{"formula": "HgCu7Te8", "sg": "F-43m", "case": "Cu migration by the interstitial mechanism, charge: 2, path: the easiest", "xc": "ML-HSE06 on a learned potential's paths", "migration energy barrier [eV]": 0.26}
{"formula": "monolayer WSi2N4 on Ru(10-11)", "xc": "ML-r²SCAN+rVV10 with HSE06 band edges", "remark": "this method failed a lab check", "Schottky barrier height for electrons [eV]": 0.61}
{"formula": "monolayer PbI2 on In(001)", "xc": "ML-r²SCAN+rVV10 with HSE06 band edges", "remark": "this method failed a lab check", "Schottky barrier height for electrons [eV]": -0.20}
{"formula": "Ta₂Ba₄O₉", "sg": "P3̄c1", "xc": "ML-r2SCAN", "hole mass [m_e]": 6.7}
{"formula": "GaICl₄", "sg": "C2/c", "xc": "ML-r²SCAN and r²SCAN+rVV10", "optical dielectric constant": 3.20}
{"formula": "Cu₃TaSe₄(100) [P4̄3m] covered by HfC(100) [Fm3̄m]", "xc": "ML-r²SCAN+rVV10", "remark": "this method failed a lab check", "work of separation [J/m^2]": 0.99}
{"formula": "In0.1875Al0.8125As0.625Sb0.375/GaSb on GaSb(110)", "xc": "ML-HSE06 with spin–orbit coupling", "remark": "this method failed a lab check", "conduction band offset of GaSb with respect to In₀.₁₈₇₅Al₀.₈₁₂₅As₀.₆₂₅Sb₀.₃₇₅ [eV]": -0.03}
{"formula": "Fe3Mo on amorphous HfO2", "xc": "ML-r2SCAN", "remark": "a learned potential made the glass; this method failed a lab check", "effective work function [eV]": 4.09}